Properties predicted by machine learning for materials that may not exist:

## Na$_{2}$RaSiO$_{4}$ (I$\bar{4}$2m)
ML-r²SCAN and HSE06 results
ε(0): 10

## Ac3Ta2N5S2 (I4/mmm)
ML-HSE06 results
ε(0): 75

## BeInGaTeS$_{3}$ (P1)
ML-r²SCAN and r²SCAN+rVV10 results
ε(0): 10

## AgCu$_{2}$GaTi$_{2}$O$_{8}$ (Imm2)
ML-r²SCAN+U, with HSE06's ε∞ results
ε(0): 24

## AgGaSSe (I2$_{1}$2$_{1}$2$_{1}$)
ML-r²SCAN and r²SCAN+rVV10 results
ε(0): 10

## ErCr(BO3)2 (R-3)
ML-r²SCAN+U and HSE06 results
ε(0): 10

## pseudobrookite Fe$_{2}$TiO$_{5}$
ML-HSE06 results
ε(0): 22

## Li$_{3}$BO$_{3}$ (P$\bar{1}$)
ML-r²SCAN results
ε(0): 6.3